Estimated by a model fitted to DFT

formula  case  method  remark  result
monoclinic hafnium oxide  migration of the chromium interstitial, +2 charge state  surrogate r²SCAN  -  migration barrier 2.89 eV
wurtzite gallium nitride  Re_Ga-S_N complex  estimated HSE  shallow levels aren't counted  (3+/2+) charge transition level above the VBM 0.83 eV